Surrogate-model predictions

Task: estimate the estimated HSE06 result for a nearest-neighbor pair of substitutional W on the Hf sublattice and Ta on the Hf site in ferroelectric orthorhombic HfO2.
Answer: binding energy (positive if they attract) (Ta_Hf(-1) + W_Hf(-3) → Ta_Hf–W_Hf(-4)) 0.31 eV

Task: estimate the ML-predicted HSE06 result for a nearest-neighbor pair of a La_Zr substitution and substitutional Cd on the Zr sublattice in Hf0.5Zr0.5O2 in hafnia's polar orthorhombic form, with Hf and Zr in alternate (001) planes.
Answer: association energy for Cd_Zr(0) + La_Zr(-1) → Cd_Zr–La_Zr(-1) 0.62 eV